Within ML-RPBE, the (30-31) surface of Mn4FeGe (space group P-6m2) is found to have a hydrogen adsorption energy calculated with the RPBE functional of -0.6 eV. Within ML-r2SCAN meta-GGA, a (011) slab of Y₂Hf₃Ge₄ (space group Pnma, orthorhombic) is found to have an E_ad of C using r²SCAN of 1.3 eV.